Estimated by a model fitted to DFT

Formula & Functional & W$_{sep}$ [J/m²] \\
\hline
ZrMo$_2$(111) with a CoGe$_2$(110) overlayer & ML-estimated r²SCAN+rVV10 & 4.64 \\
Pmmn RuB2(100) on Fm-3m ThN(111) & ML-estimated r²SCAN+rVV10 & 3.8 \\